Estimates from a network trained on simulations for real and hypothetical materials (not simulated directly).

Calculations on Ba2HoNbO6 (space group C2/c) (temp. 300 K) with ML-r2SCAN meta-GGA yield a percentage contribution of tunneling to thermal conductivity of 26.9.

Calculations on MoIrAl3 (space group Cmcm) with ML-r2SCAN meta-GGA yield a magnitude of the spin polarisation of the Fermi-level density of states of 2.4 %.

Calculations on B2S3 (space group P321) with ML-vdW-DF3-opt2 yield a crystal density of 2.06 g/cc.

Calculations on monoclinic CuAl(001) deposited on cubic ZnS(111)A, coincidence cell 2 with ML-r2SCAN+rVV10 with HSE06 band edges (remark: this method failed a lab check) yield a p-SBH of 2.02 eV.

With ML-r2SCAN meta-GGA, we obtain for Rb3Sc9Al10S2 (space group Fddd) a crystal density of 2.87 g/cc.

With ML-r2SCAN meta-GGA, we obtain for MnCu3O4F2 (space group Pnma) a maximum phonon gap width Δω_max of 19 cm⁻¹.

With ML-r2SCAN meta-GGA, we obtain for LaGaO3 (space group P4/mbm) a phonon contribution to the Helmholtz free energy (T = 50 K) of 58.2 meV atom⁻¹.

Calculations on Hf2AlSn3 (space group P42/nmc) with ML-r2SCAN meta-GGA yield an RMS Fermi velocity of 6.04 ×10⁵ m/s.

With ML-r2SCAN shifted to the HSE06 gap, we obtain for KSnS2F (space group Pm) a direct absorption coefficient at 589 nm of 0.0 per μm.

With ML-r2SCAN meta-GGA, we obtain for Ba5Al27V18Ga9Cu6 (space group C2/m) a bulk-to-shear modulus ratio of 1.44.

Calculations on Cu2FeNiGe4 (space group C2/m) with ML-r2SCAN meta-GGA yield a maximum atomic magnetic moment μ_max of 2.06 μB.

With ML-r2SCAN+U, we obtain for Y2VMoO6 (space group R3) (at 300 K) a frequency ω at which the normalized cumulative κL reaches 50% of 65.8 cm⁻¹.

With ML-r2SCAN meta-GGA, we obtain for SmBi3O6 (space group Ia-3) a Young modulus of 77 GPa.

With ML-r2SCAN meta-GGA, we obtain for FeAl3(110) (space group Pm-3m) a direction-averaged surface stress (tensile positive) of 1.63 N/m.

With ML-r2SCAN meta-GGA, we obtain for Ti3ZrO8 (space group P-1) (at 300 K) a constant-volume heat capacity of 2.88 MJ/(m³ K).

Calculations on Ni2MgTi3(PO4)6 (space group P1) with ML-r2SCAN+U yield an electron DOS effective mass of 19.2 m_0.

Calculations on KVMoO6 (space group Cc) with ML-DD-r2SCANH with spin-orbit coupling yield a minimum direct energy gap less the fundamental gap with the dielectric-dependent hybrid DD-r²SCANH of 0.075 eV.

With ML-r2SCAN+rVV10 shifted to the HSE06 gap, we obtain for O10H12N8S2Zn (space group C2/c) a theoretical maximum power conversion efficiency of a 0.5 μm thick solar cell from direct absorption of 0.0 %.

Calculations on TlYMo2O8 (space group C2/c) with ML-r2SCAN meta-GGA yield a volume of 13.8 Å3/atom.

With ML-r2SCAN shifted to the HSE06 gap, we obtain for Na2HfSeS2 (space group C2/m) a threshold energy for direct absorption of 10 per micrometer of 3.38 eV.

With ML-r2SCAN meta-GGA, we obtain for YGaCu(001) (space group Pnma) a direction-averaged surface stress (tensile positive) of 1.19 N/m.

With ML-r2SCAN meta-GGA, we obtain for SrSbO4 (space group Pbcm) an electron DOS effective mass of 4.1 m_0.

Calculations on SrMgOS (space group P63mc) with ML-r2SCAN+rVV10 yield a magnetic moment per atom of 0.000 μB/atom.

With ML-r2SCAN meta-GGA, we obtain for Zr4PdNi3 (space group Pmm2) a logarithmic volume derivative of the magnetic moment of 2.59.

With ML-r2SCAN meta-GGA, we obtain for BaFeAsF (space group P4/nmm) a separation between the lowest conduction band and the next one of the same spin of 0.09 eV.

With ML-r2SCAN meta-GGA, we obtain for EuV2O6 (space group P4/mmm) an estimated Eg (with SOC) of 0.03 eV.

Calculations on Cu3(AsO4)2 (space group R3) with ML-r2SCAN shifted to the HSE06 gap yield a direct absorption coefficient at 589 nm of 0.0 per μm.

With ML-r2SCAN+rVV10 and r2SCAN, we obtain for Ag3TaTe4 (space group P-43m) a maximum thickness-shear-mode (TSM) coupling coefficient k² of 1.6 %.

With ML-r2SCAN+rVV10, we obtain for RbTaCl6 (space group F-43m) an electron DOS effective mass of 6.4 m_0.

With ML-r2SCAN+rVV10, we obtain for MgAl2F12 (space group R-3) a crystal density of 2.87 g/cc.

With ML-r2SCAN with HSE06 band edges, we obtain for MoAl5 on Si(001) (remark: this method failed a lab check) a p-SBH of 0.67 eV.

With ML-r2SCAN meta-GGA, we obtain for Hf3SnO8 (space group P-1) an electron polaron mass of 0.92 m_0.